{"compound": "Au", "space_group": "I-43m", "system": "single tin impurity atom", "method": "ML-DFT-r2SCAN", "heat of solution from its element [eV]": 0.1}